# Neural-network predictions for known or invented materials

We ran ML-hybrid DFT (HSE06) on Zr replacing Er (Zr_Er) in cesium potassium erbium chloride Cs2KErCl6 (Fm-3m) (remark: further charges may be stable; 4f levels left out) and found that its donor level (0/+1) above E_v is 4.23 eV.
When Sr2MgSb2 (Ibam) is calculated with ML-r²SCAN+rVV10, the conduction-band effective mass is 0.44 m_e.
When a neutral Bi vacancy (V_Bi) in gold bismuth telluride Au2BiTe (R-3m) (Bi-rich) is calculated with ML-DFT (r2SCAN), the formation enthalpy is 0.66 eV.
We ran ML-r²SCAN and r²SCAN+rVV10 on SnHAsO4 (P-1) and found that its static dielectric constant κ is 11.3.
When the 1L GeS/Zr(10-10) interface is calculated with ML-r²SCAN+rVV10 with HSE06 band edges (remark: this method failed a lab check), the n-type barrier height is 1.16 eV.
When the In0.25Al0.1875Ga0.5625As/In0.4375Ga0.5625As0.6875P0.3125 interface, coherently strained to (001)-oriented GaAs is calculated with ML-HSE06+SOC (remark: this method failed a lab check), the valence band offset ΔE_v (positive if lower in In0.4375Ga0.5625As0.6875P0.3125) is 0.01 eV.
We ran ML-r²SCAN+U on Rb4CuGe2O7 (P1) and found that its modulus of elasticity in shear is 15.4 GPa.
We ran ML-DFT (r2SCAN) on Al23Ga3O39 (P21/m) and found that its r2SCAN electronic dielectric constant is 2.96.